Estimates, from a fitted model

Columns: ML-estimated elastic constant C12 [GPa]; ML-estimated total thermal conductivity [W m⁻¹ K⁻¹]; ML-estimated Debye temperature θ_D [K]; ML-estimated highest optical mode frequency [meV]; ML-estimated temperature of fusion [kelvin]
Hf0.9Er0.1O1.91: 139 3.2 449 96.4 2529
As₃O₄: 11.3 2.6 242 100 604
Co₀.₇₉Mn₀.₂₁: 143 52 439 34.7 1651
Se₀.₁₅C₀.₈₅O: 11.6 3.1 244 255 417
manganese(II) hydride: 42.1 13 528 184 1032
aluminium monosulfide (P6₃/mmc, hexagonal): 32.1 12 322 60.3 1371
Sm₂B₅F₂₁: 18.5 2.5 306 131 550
Zr₀.₉Fe₅.₉₅Co₀.₀₅Sn₆: 63 5.0 354 34.4 1380